crystal; space group; functional; result
CaIrSn₂(103) slab; Immm; ML-DFT (r2SCAN); direction-averaged surface stress (tensile positive) 1.18 N/m
Al₁₂Co₂Ni₉Pt₃; P4̄; ML-DFT (r2SCAN); imaginary dielectric function ε2 (interband only) at 1 eV 16.9